Output of a DFT surrogate for known or invented materials.

ML-r²SCAN with HSE06's shift run on Sb22Si39Te39 glass (remark: a learned potential made the glass; this method failed a lab check) finished: estimated optical band gap Eg from the Tauc plot = 0.73 eV
ML-r²SCAN with HSE06's shift run on amorphous Sn76In13Zn11 oxide (remark: a learned potential made the glass; this method failed a lab check) finished: estimated optical band gap Eg from the Tauc plot = 2.14 eV